| compound | space group | case | functional | E_surf [J/m2] |
|---|---|---|---|---|
| intermetallic Ca2PtBi | #123 | (111) surface plane | ML-r2SCAN | 0.57 |